Output of a DFT surrogate for known or invented materials (not calculations):

Q: What does ML-r²SCAN give for LiFe4B4 (lithium iron boride) (space group P42/n)?
A: The bulk elastic modulus is 168 GPa.

Task: estimate the ML-r²SCAN result for NiBa9Sb2 (space group P4/mmm).
Answer: bulk elastic modulus 15.2 GPa

Task: estimate the ML-r²SCAN result for Be31PdO32 (beryllium palladium oxide) (space group Cm).
Answer: bulk elastic modulus 214 GPa

Task: estimate the ML-r²SCAN+rVV10 result for Hf6U2Co3CuAs4 (space group Cm).
Answer: bulk elastic modulus 144 GPa

Task: estimate the ML-r²SCAN+rVV10 result for Cu2HgSnSe4 (copper mercury tin selenide) (space group P-4m2).
Answer: bulk elastic modulus 64 GPa

Task: estimate the ML-r²SCAN+D4 result for CoGe4 (cobalt germanide) (space group I4/mmm).
Answer: bulk elastic modulus 107 GPa

Task: estimate the ML-r²SCAN result for the Co-Pt-In compound CoPt12In3 (space group P4/mmm).
Answer: bulk elastic modulus 225 GPa

Task: estimate the ML-r²SCAN result for La2Al4Ga3In (space group P-1).
Answer: bulk elastic modulus 70 GPa

Q: What does ML-r²SCAN+U give for ZrTi2FeRhO8 (space group R3m)?
A: The bulk elastic modulus is 204 GPa.

Q: What does ML-r²SCAN give for Sr6Mn2Al5In3Mo9 (space group P31m)?
A: The bulk elastic modulus is 56 GPa.

Q: What does ML-r²SCAN give for W5B4C3 (space group P-6m2)?
A: The bulk elastic modulus is 362 GPa.

Task: estimate the ML-r²SCAN+U+rVV10 result for Co2ThSi4O12 (space group P-1).
Answer: bulk elastic modulus 87 GPa

Q: What does ML-r²SCAN give for NbCo6Sn (space group P4/mmm)?
A: The bulk elastic modulus is 173 GPa.

Task: estimate the ML-r²SCAN+rVV10 result for Ca3SnTe2O2 (space group P4/mmm).
Answer: bulk elastic modulus 58 GPa

Q: What does ML-r²SCAN give for LuHf2In4N4 (lutetium hafnium indium nitride) (space group Immm)?
A: The bulk elastic modulus is 93 GPa.

Q: What does ML-r²SCAN+rVV10 give for Ce3Ni4Bi4 (space group Immm)?
A: The bulk elastic modulus is 82 GPa.